Estimates, from a fitted model

For each compound: ML-estimated formation enthalpy [eV/atom]; ML-estimated highest optical phonon frequency [wavenumbers]
YBi2, -0.68, 138
Cs2TiGeCl10, -1.7, 426
Ca6Li23, -0.02, 316
YPt5, -0.58, 237
Li1.58Ga0.42, -0.19, 395
MnH2 (manganese dihydride), -0.12, 1483
MgCd3AgSb3, -0.19, 208
TiC2, -0.37, 993
P42/mnm Al2CrO6, -2.6, 940
Cr2Fe3B2, -0.26, 661
SrLiSi9N13, -1.3, 1171
Ba3Mg3Ge6MoO21, -2.5, 956
NaH2, -0.20, 1291
NaPbN, -0.03, 483
Sc2NbAl2Ni6, -0.54, 368
Co4O7, -1.1, 705
Mn3C2, -0.11, 687
I4/mmm Nd2MgO4, -3.5, 611
Zr2Pb3S7, -1.1, 349
P3Rh7, -0.69, 403
Pm-3m ZrAu, -0.58, 152
DyCrO, -2.0, 433
P63/mmc Re7Lu3, -0.26, 254
P-1 P3H5O10, -1.8, 2713